Properties predicted by machine learning for materials that may not exist (not simulated directly)

crystal & symmetry & case & functional & remark & transition level ε(+/0) measured from the VBM [eV] \\
\hline
ordered ZnTe$_{0.5}$S$_{0.5}$ & R3m, #160 & Te interstitial (Te$_{\mathrm{i}}$) & ML-hybrid DFT (HSE06) & further charges may be stable & 0.14 \\
ScCa$_6$As$_5$ & P4/nmm, #129 & Se at the As position (Se$_{\mathrm{As}}$) & ML-hybrid DFT (HSE06) & further charges may be stable & 1.00 \\
Li$_3$SbSe$_3$ & R3c, #161 & interstitial vanadium & ML-r²SCAN+rVV10 with HSE06 band edges & further charges may be stable & 1.64 \\
AuCs$_3$Se$_2$ & R-3c, #167 & interstitial H (H$_{\mathrm{i}}$) & ML-r²SCAN+rVV10 with HSE06 band edges & further charges may be stable & 1.24 \\
Sr$_3$P$_6$O$_6$N$_8$ & P-3, #147 & antisite N on the O sublattice (N$_{\mathrm{O}}$) & ML-r²SCAN with HSE06 band edges & further charges may be stable & 0.28 \\
TaSrF$_7$ & P2$_1$/m, #11 & Ti at the Ta position (Ti$_{\mathrm{Ta}}$) & ML-r²SCAN with HSE06 band edges & further charges may be stable & 0.81 \\
SnTiO$_4$ & I4$_1$md, #109 & N at the O position (N$_{\mathrm{O}}$) & ML-r²SCAN with HSE06 band edges & further charges may be stable & 0.54 \\
Ra$_3$P$_6$O$_6$N$_8$ & P-3, #147 & C at the N position (C$_{\mathrm{N}}$) & ML-r²SCAN with HSE06 band edges & further charges may be stable & 0.48 \\
Cs3VO3S & P21/m & V vacancy & ML-r²SCAN with HSE06 band edges & further charges may be stable & 2.83 \\
Li7NbN4 & P42/nmc & interstitial N & ML-r²SCAN with HSE06 band edges & further charges may be stable & 1.36 \\
BaSiN$_2$ & Cmce, #64 & O at the N position (O$_{\mathrm{N}}$) & ML-r²SCAN with HSE06 band edges & further charges may be stable & 3.52 \\
AgBaTeCl & P4/nmm, #129 & antisite Te on the Cl sublattice (Te$_{\mathrm{Cl}}$) & ML-hybrid DFT (HSE06) & further charges may be stable & 0.26 \\
RhF$_3$ & R-3c, #167 & O at the F position (O$_{\mathrm{F}}$) & ML-r²SCAN with HSE06 band edges & further charges may be stable & 0.64 \\
NiCaO$_2$ & Cmcm, #63 & F at the O position (F$_{\mathrm{O}}$) & ML-r²SCAN with HSE06 band edges & further charges may be stable & 1.52 \\
Ir$_4$CuSr$_5$O$_{18}$ & P1, #1 & O vacancy (V$_{\mathrm{O}}$) & ML-r²SCAN with HSE06 band edges & further charges may be stable & 1.22 \\
ordered Mg$_{0.25}$Zn$_{0.75}$O & Cm, #8 & N at the Zn position (N$_{\mathrm{Zn}}$) & ML-r²SCAN with HSE06 band edges & further charges may be stable & 1.79 \\